# ML estimates for possibly hypothetical materials

MoN on Si(111); ML-r²SCAN with HSE06 band edges (remark: this method failed a lab check); electron barrier: 0.4 eV
YPb3 on Ge (110); ML-r²SCAN with HSE06 band edges (remark: this method failed a lab check); electron barrier: 0.5 eV
HfH2 on AlGaN2(0001); ML-r²SCAN with HSE06 band edges (remark: this method failed a lab check); electron barrier: 1.2 eV
RuAl on Ge(001); ML-r²SCAN with HSE06 band edges (remark: this method failed a lab check); electron barrier: 0.7 eV
ZrRu2 on 3C-SiC (100); ML-r²SCAN with HSE06 band edges (remark: this method failed a lab check); electron barrier: 0.5 eV
WRh3 on H-terminated diamond (110); ML-r²SCAN with HSE06 band edges (remark: this method failed a lab check); electron barrier: 4.8 eV
La2Sb on InGaAs2 (110); ML-r²SCAN with HSE06 band edges (remark: this method failed a lab check); electron barrier: -0.2 eV
HfPd3 on CdSe (0001); ML-r²SCAN with HSE06 band edges (remark: this method failed a lab check); electron barrier: -0.2 eV
Mg2La on diamond (110); ML-r²SCAN with HSE06 band edges (remark: this method failed a lab check); electron barrier: 4.2 eV
Re3B on GaN (000-1); ML-r²SCAN with HSE06 band edges (remark: this method failed a lab check); electron barrier: 0.6 eV
NbTe2 on diamond (110); ML-r²SCAN with HSE06 band edges (remark: this method failed a lab check); electron barrier: 3.8 eV
MoIr3 on 6H-SiC (000-1); ML-r²SCAN with HSE06 band edges (remark: this method failed a lab check); electron barrier: 0.9 eV